Machine-learning estimates, not calculations

Crystal, Method, Ideal work of separation [J/m^2]
film of HoHg(111) on TiIr3(111), ML-estimated r²SCAN+rVV10, 3.55
film of Ti5Se4(110) on Ti5Si4(001), ML-estimated r²SCAN+rVV10, 2.33
Fm-3m SrF2(111) on Fm-3m CsF(100), ML-estimated r²SCAN+rVV10, 0.27
film of CaMg2As2(0001) on GaP(111)A, ML-estimated r²SCAN+rVV10, 1.02